ML estimates (not calculations):

Calculations on Hg3Cd4Te6F2 (Cm, #8) with ML-r²SCAN yield an estimated minimum direct band gap of 0.68 eV.
With ML-HSE06, we obtain for Zr2RuPdSb2 (I-42d, #122) an estimated minimum direct band gap of 1.46 eV.
With ML-HSE06, we obtain for Sr2YZn2AlO7 (Ima2, #46) an estimated minimum direct band gap of 4.11 eV.
Calculations on NaHg2GaTe4 (Pbcm) with ML-HSE06 yield an estimated minimum direct band gap of 1.37 eV.
With ML-r2SCAN+rVV10, we obtain for InBi2AsSe2O (C2/m, #12) an estimated minimum direct band gap of 0.70 eV.
With ML-GW (G0W0 from r2SCAN), we obtain for HfV2MoO10 (Pmn2_1, #31) an estimated minimum direct band gap of 4.59 eV.
With ML-r2SCAN+U, we obtain for KCr(SeO3)2 (P3) an estimated minimum direct band gap of 3.22 eV.
Calculations on CaBi6O4(AsO4)4 (P-1, #2) with ML-r²SCAN yield an estimated minimum direct band gap of 3.96 eV.
Calculations on BeGa2SiP4 (I-4) with ML-HSE06 yield an estimated minimum direct band gap of 2.08 eV.
With ML-HSE06, we obtain for AcPO4 (I41/a) an estimated minimum direct band gap of 7.57 eV.
Calculations on Cs3LaRh3F15 (C2/c) with ML-HSE06 yield an estimated minimum direct band gap of 3.49 eV.
With ML-r²SCAN, we obtain for NaLi2TiF8 (P2/m, #10) an estimated minimum direct band gap of 2.26 eV.
Calculations on K6Co2O7 (I-4, #82) with ML-r2SCAN+U yield an estimated minimum direct band gap of 1.68 eV.
With ML-r2SCAN+U, we obtain for Ba2YWO6 (R-3m, #166) an estimated minimum direct band gap of 1.08 eV.
With ML-r²SCAN, we obtain for chair graphane (CH) an estimated minimum direct band gap of 3.67 eV.
Calculations on Cs3GaN2 (P2_1/c, #14) with ML-HSE06 yield an estimated minimum direct band gap of 2.08 eV.
With ML-HSE06, we obtain for LiAcNH (P4/nmm, #129) an estimated minimum direct band gap of 1.60 eV.
Calculations on Ba2NBr (R-3m, #166) with ML-HSE06 yield an estimated minimum direct band gap of 1.99 eV.
Calculations on ZnBeSi2N4 (I-4, #82) with ML-r²SCAN yield an estimated minimum direct band gap of 4.07 eV.
Calculations on Rb2NaEuF6 (Fm-3m) with ML-r²SCAN yield an estimated minimum direct band gap of 0.91 eV.
With ML-r2SCAN+U, we obtain for HgCuTeO6 (P4_2nm, #102) an estimated minimum direct band gap of 0.41 eV.
Calculations on SbGa2AlO8 (Cmmm, #65) with ML-HSE06 yield an estimated minimum direct band gap of 2.48 eV.
Calculations on YMgGdCSe2 (P3m1, #156) with ML-r²SCAN yield an estimated minimum direct band gap of 1.04 eV.
Calculations on C15H12FSn3O (P2_1, #4) with ML-r2SCAN+rVV10 yield an estimated minimum direct band gap of 2.26 eV.
Calculations on Sn2MnI6 (P-31m, #162) with ML-r2SCAN+U+rVV10 yield an estimated minimum direct band gap of 2.34 eV.
Calculations on lanthanum disilicate (Ama2, #40) with ML-HSE06 yield an estimated minimum direct band gap of 6.53 eV.
Calculations on rubidium hexafluoronickelate(IV) (Fm-3m, #225) with ML-HSE06 yield an estimated minimum direct band gap of 4.57 eV.
With ML-HSE06, we obtain for CsTbS2 (P6_3/mmc, #194) (remark: 4f levels left out) an estimated minimum direct band gap of 3.60 eV.
Calculations on AgB2AsS2 (P-4m2, #115) with ML-HSE06 yield an estimated minimum direct band gap of 1.93 eV.
With ML-r²SCAN, we obtain for Hg3Cd4Te6I2 (P3m1, #156) an estimated minimum direct band gap of 0.98 eV.
With ML-r2SCAN+U, we obtain for Rb3Li2GaW4O16 (I-42d, #122) an estimated minimum direct band gap of 5.16 eV.
Calculations on ordered Na0.5Li0.5Si (C2/c, #15) with ML-r²SCAN yield an estimated minimum direct band gap of 1.28 eV.